# ML estimates (not calculations)

[ML-r2SCAN+rVV10 with HSE06 band edges] Ir (001)–NaF (110) (rock salt type) interface: ΦBn = 4.0 eV
[ML-r2SCAN+rVV10] P6_3/mmc K3As (0001) covered by Pnma LaYO3 (001), coincidence cell 2 (remark: this method failed a lab check): separation work = 0.5 J/m^2
[ML-r2SCAN+rVV10 with HSE06 band edges] Cmcm TaB (111)/P4_32_12 CdP2 (001) Schottky contact (remark: this method failed a lab check): ΦBn = 1.0 eV
[ML-HSE06 with spin–orbit coupling] Si0.53125Ge0.40625Sn0.0625/Ge0.71875Si0.28125 heterojunction, coherently strained to (001)-oriented Si (remark: this method failed a lab check): valence band offset (Si0.53125Ge0.40625Sn0.0625 relative to Si0.28125Ge0.71875) = -0.1 eV
[ML-r2SCAN+rVV10 with HSE06 band edges] Pnma Rb2ZnCl4 (011) grown on Fd-3m La2Zr2O7 (110): valence band offset (Rb2ZnCl4 relative to La2Zr2O7) = -0.9 eV
[ML-r2SCAN+rVV10] two-layer CuLuCl4 slab (remark: this method failed a lab check): interfacial work of separation = 0.23 J/m^2
[ML-r2SCAN with HSE06 band edges] CuTe/GaN (10-10) Schottky contact (remark: this method failed a lab check): ΦBn = 1.3 eV
[ML-DFT-HSE06] amorphous As70Ta25Ti5 oxynitride with 32% N (remark: a learned potential made the glass): estimated energy gap including band tails = 3.0 eV
[ML-DFT-r2SCAN] monoclinic O6Pb2SbSc in C2/c, calculated at 300 K: lattice thermal conductivity without isotope scattering = 1.6 W/m-K
[ML-r2SCAN+rVV10] (311) monoclinic Rb2S3Si surface in C2/c: surface formation energy = 0.3 J/m^2
[ML-DFT-r2SCAN] RhSb/SiGe (001) Schottky contact: γ_int = 0.4 J/m^2
[ML-HSE06 with spin–orbit coupling] GaP0.0625As0.9375/Al0.8125Ga0.1875As0.875Sb0.125 heterojunction, coherently strained to (001)-oriented AlP (remark: this method failed a lab check): valence band offset (GaAs0.9375P0.0625 relative to Al0.8125Ga0.1875As0.875Sb0.125) = 0.2 eV
[ML-r2SCAN+rVV10] VN (100) contact to monolayer MoS2: ideal work of separation (unrelaxed) = 0.7 J/m^2
[ML-r2SCAN+rVV10] monoclinic H32N6O7Zn7 in P2_1/c: electron effective mass = 0.6 m₀
[ML-DFT-r2SCAN] monoclinic Ag2Ba3Y2 in C2/m: bulk elastic modulus = 21 GPa
[ML-r2SCAN+rVV10 with HSE06 band edges] P63/mmc Ti3Al(10-10) on F-43m CdS(100) (remark: this method failed a lab check): ΦBn = 0.4 eV